{"formula": "rhombohedral B(11-20) covered by tetragonal Ga2AsP(100) [zincblende (110)]", "xc": "ML-r²SCAN+rVV10", "remark": "this method failed a lab check", "ideal work of separation (W_sep) [J/m2]": 1.87}
{"formula": "tetragonal Mg4ZrPd15", "sg": "#123", "xc": "ML-r²SCAN", "unscreened plasma frequency [eV]": 4.20}
{"formula": "Ag(111) on PbWO4(101) (scheelite structure)", "xc": "ML-r²SCAN+rVV10", "remark": "this method failed a lab check", "separation work [J/m2]": 0.51}
{"formula": "cubic InTi4Se8", "sg": "#216", "xc": "ML-r²SCAN", "electronic part of the relative permittivity at the r²SCAN level": 11.7}